Values estimated by a neural network for known or invented materials (not simulated directly)

* RuIr2 intermetallic (Immm): ML-r2SCAN, quasi-harmonic to first order αV/3 at 300 K (r2SCAN) 6.6 ppm/°C
* beryllium gold carbide (Be3Au2C2) (C2221): ML-r2SCAN, quasi-harmonic to first order αV/3 at 300 K (r2SCAN) 7.9 ppm/°C
* CsSiAsTe (C2/c): ML-r2SCAN+rVV10 αV/3 at 300 K 24.7 ppm/°C
* nickel zirconium oxide (Ni6ZrO8) (Fm-3m): ML-r2SCAN, quasi-harmonic to first order αV/3 at 300 K (r2SCAN) 9.7 ppm/°C